ML-DFT (r2SCAN) predicts that the (010) surface of Sr3GeN3 (space group C2/m) has a specific surface energy of 0.9 J/m2.